{"compound": "Zr0.54Hf0.24Si0.22O2 glass", "method": "ML-r2SCAN+rVV10", "remark": "a learned potential made the glass", "mass density [g cm⁻³]": 5.74}
{"compound": "Hf0.87Nb0.13O2.06 glass", "method": "ML-r2SCAN+rVV10", "remark": "a learned potential made the glass", "mass density [g cm⁻³]": 8.83}
{"compound": "In0.18Ge0.29Se0.53 glass", "method": "ML-r2SCAN+rVV10", "remark": "a learned potential made the glass", "mass density [g cm⁻³]": 5.16}
{"compound": "Ge0.69In0.16Zr0.15O1.92 glass", "method": "ML-r2SCAN+rVV10", "remark": "a learned potential made the glass", "mass density [g cm⁻³]": 4.68}